# Properties predicted by machine learning

Task: estimate the ML-r2SCAN result for orthorhombic Ba5Mn3CoAg6 in Cmmm.
Answer: shear modulus 14.9 GPa